formula & space group & theory & result \\
\hline
TiSn3 & P4_2/mnm, No. 136 & ML-PBEsol & estimated band gap 0.00 eV \\
Cs2SnSb2S6 & P-3 & ML-r²SCAN+rVV10 & hole mass 2.10 m_e \\